Estimates for ideal, clean interfaces

Q: What does ML-predicted r2SCAN+rVV10 give for hexagonal MoS₂(0001) covered by ZrB₂(101̄1) (remark: this method failed a lab check: work of separation)?
A: The separation work is 0.81 J/m2.

Q: What does ML-predicted r2SCAN+rVV10 give for Mg(0001)/molybdenum disilicide-type MoSi₂(101) (remark: this method has passed no lab check, and failed one on pairs that react)?
A: The ideal work of separation (W_sep) is 2.08 J/m2.